Estimated by a model fitted to DFT

{"compound": "α-Al2O3", "space_group": "R-3c", "system": "B_Al-Cu_i pair", "method": "ML-predicted HSE06", "remark": "shallow levels aren't counted", "transition level above valence band (+3/+2) [eV]": 0.67}